These calculated values have been blurred a little, so none is exact

approximate DFT-HSE06 run on ferroelectric orthorhombic hafnia, Ta_Hf–Mg_Hf pair (remark: the host may rearrange around Mg_Hf–Ta_Hf(+1); the host may rearrange around Mg_Hf(0)) finished: binding energy (positive if they attract) (Mg_Hf(0) + Ta_Hf(+1) → Mg_Hf–Ta_Hf(+1)) = 0.61 eV